Estimates from a network trained on simulations for real and hypothetical materials (not calculations)

[ML-r²SCAN+U] Ba₂FeWO₆ (P2₁/c), neutral missing tungsten atom (v_{W}), W-rich: formation energy = 6.48 eV